Machine-learning estimates, not calculations

ML-predicted r2SCAN+rVV10 gives Sr(001)/N-ended TaN(0001) (tungsten carbide type) (remark: this method has passed no lab check, and failed one on pairs that react) a work of separation of 3.38 J/m².
ML-predicted r2SCAN+rVV10 predicts that the Sr<sub>2</sub>Ru<sub>3</sub>O<sub>10</sub>(10-1)/Si(100) interface (remark: this method failed a lab check: work of separation) has a work of separation of 3.77 J/m².
ML-predicted r2SCAN+rVV10 predicts that the TiAl(110)/TbMg(100) interface has a work of separation of 2.43 J/m².
ML-predicted r2SCAN+rVV10 predicts that the MoO<sub>3</sub>(100)/ZnGeP<sub>2</sub>(100) interface has a work of separation of 0.72 J/m².
ML-predicted r2SCAN+rVV10 gives the V<sub>3</sub>Ge(100)/ZnSb<sub>2</sub>O<sub>6</sub>(100) interface (remark: this method failed a lab check: work of separation) a work of separation of 4.37 J/m².
ML-predicted r2SCAN+rVV10 gives Cd(0001)/spinel-type ZnGa<sub>2</sub>O<sub>4</sub>(001) (remark: this method failed a lab check: a work of adhesion's change between two substrates) a work of separation of 0.86 J/m².
ML-predicted r2SCAN+rVV10 gives In(101)/TiSi<sub>2</sub>(001) (C54 type) (remark: this method has passed no lab check, and failed one on pairs that react) a work of separation of 1.67 J/m².
ML-predicted r2SCAN+rVV10 gives the VTc(110)/ZnSiN<sub>2</sub>(010) interface (remark: this method failed a lab check: work of separation) a work of separation of 2.99 J/m².
ML-predicted r2SCAN+rVV10 gives the V<sub>2</sub>AlC(0001)/LaAsTe(101) interface (remark: this method failed a lab check: work of separation) a work of separation of 2.3 J/m².
ML-predicted r2SCAN+rVV10 gives Cr(110)/B-ended aluminium diboride-type TaB<sub>2</sub>(0001) (remark: this method has passed no lab check, and failed one on pairs that react) a work of separation of 4.65 J/m².
ML-predicted r2SCAN+rVV10 predicts that the TaN(10-10) [P-6m2]/ZnF<sub>2</sub>(110) interface (remark: this method failed a lab check: work of separation) has a work of separation of 0.96 J/m².
ML-predicted r2SCAN+rVV10 gives the WSi<sub>2</sub>(101)/NaYS<sub>2</sub>(0001) interface (remark: this method failed a lab check: work of separation) a work of separation of 0.44 J/m².